{"compound": "Nb4Ba2TeSe3S4", "space_group": "P-1", "system": "at 300 K", "method": "ML-r2SCAN+rVV10", "monoisotopic lattice thermal conductivity [W/mK]": 3.0}
{"compound": "Ca4MgO5", "space_group": "R-3m", "system": "at 300 K", "method": "ML-r2SCAN+rVV10", "monoisotopic lattice thermal conductivity [W/mK]": 10}